Approximate values: calculated results with some random noise added.

The approximate r²SCAN energy relative to the main interface site (in place of Ga, in the second atomic layer of GaAs) for Ge in place of Al or Ga at the interface of AlAs on GaAs(001) (1.56×10¹⁴ per cm²) is 0.08 eV.
Within the approximate r²SCAN approximation, the energy relative to the main interface site (in place of In, in the first atomic layer of InP) for Sn in place of Al or In at the interface of In0.5Al0.5As on InP(001) (1.43×10¹⁴ per cm²) takes the value about 0.09 eV.
With the approximate r²SCAN functional, the energy relative to the main interface site (in place of Ge, in the seventh atomic layer of Ge) for Te in place of Ge at the interface of GaAs on Ge(001) (1.55×10¹⁴ per cm²) works out to 0.12 eV.
In the case of the GaAs/Ge(001) heterojunction with P replacing an interfacial Ge atom (1.55×10¹⁴/cm²), the energy relative to the main interface site (in place of Ge, in the interior of Ge) from approximate HSE06 is about 0.19 eV.
In the approximate HSE06 description of an interfacial Fe impurity occupying the Al, Ga or In site in the In0.5Al0.5As-on-In0.5Ga0.5As(001) heterostructure (1.44×10¹⁴/cm²), the energy relative to the main interface site (in place of Ga, in the second atomic layer of In0.5Ga0.5As) is about 0.0 eV.
Approximate r²SCAN puts the energy relative to the main interface site (in place of Ga, in the fifth atomic layer of GaN) for interfacial Zn occupying Al or Ga lattice sites in the Al0.25Ga0.75N/GaN(0001) heterostructure (2.85×10¹⁴/cm²) at -0.02 eV.
If approximate r²SCAN is used for interfacial Be occupying Al or Ga lattice sites in the AlAs/GaAs(001) heterostructure (1.56×10¹⁴/cm²), the resulting energy relative to the main interface site (in place of Ga, in the second atomic layer of GaAs) is about 0.1 eV.
For N substituting for Ge or Si at the Si/Si0.75Ge0.25(001) interface (1.66×10¹⁴/cm²) (remark: another sort of site lies lower; the alloy is an ordered stand-in; a nearly equal site gives another shift), approximate r²SCAN gives the energy relative to the main interface site (in place of Si, in the first atomic layer of Si0.75Ge0.25) as 0.04 eV.
The approximate r²SCAN value of the energy relative to the main interface site (in place of Ga, in the first atomic layer of Al0.5Ga0.5As) for interfacial Ge occupying Al or Ga lattice sites in the Al0.5Ga0.5As/GaAs(001) heterostructure (1.56×10¹⁴/cm²) is about 0.0 eV.
The approximate r²SCAN result for the energy relative to the main interface site (in place of Ge, in the interior of Ge) of Pb in place of Ge or Si at the interface of Ge on Si(001) (1.69×10¹⁴ per cm²) is -0.01 eV.
The short answer is that the approximate r²SCAN energy relative to the main interface site (in place of In, in the fourth atomic layer of In0.5Ga0.5P) for an interfacial Cd impurity occupying the Al, Ga or In site in the In0.5Al0.5P-on-In0.5Ga0.5P(001) heterostructure (1.55×10¹⁴/cm²) is about 0.13 eV.
For interfacial Sn occupying Ga or In lattice sites in the In0.5Ga0.5As/InP(001) heterostructure (1.43×10¹⁴/cm²), the energy relative to the main interface site (in place of Ga, in the second atomic layer of In0.5Ga0.5As) expected from approximate HSE06 is 0.0 eV.
In the case of Se substituting for Ge or Si at the Si0.75Ge0.25/Si(001) heterointerface (1.69×10¹⁴/cm²) (remark: the alloy is an ordered stand-in), the energy relative to the main interface site (in place of Si, in the second atomic layer of Si) from approximate r²SCAN is 0.1 eV.
